At the ML-r²SCAN level, the (111) surface of YV3S9 (P21/m) shows an ionization potential (IP) of 5.96 eV.
According to ML-HSE06, Cu3Ti3O6(AlO3)2 (P-62m) has an E_f of -2.37 eV atom⁻¹.
At the ML-r²SCAN+rVV10 with HSE06 band edges level, cubic ZnGa2O4 (100) covered by cubic Li3NbO4 (100), fit 2 shows a valence band offset ΔEv (positive if lower in the substrate) of 1.18 eV.
According to ML-r²SCAN+rVV10 with HSE06 band edges, the Co (0001)/ML HfS2 contact (remark: this method failed a lab check) has an n-type Schottky barrier of 0.30 eV.
According to ML-r²SCAN, amorphous Sc34Se42Te24 (remark: a learned potential made the glass) has a zero-frequency dielectric constant of 21.7.
At the ML-r²SCAN level, Ag2 O7 V2 (C2/c) shows an εs of 11.0.
According to ML-r²SCAN, silver aluminate (AgAlO2) (I-42d) has an effective mass of electrons of 0.39 m_0.
According to ML-r²SCAN, ZrRh3 on Ge(111) has an interfacial energy per unit area (γ_int) of 0.02 J/m².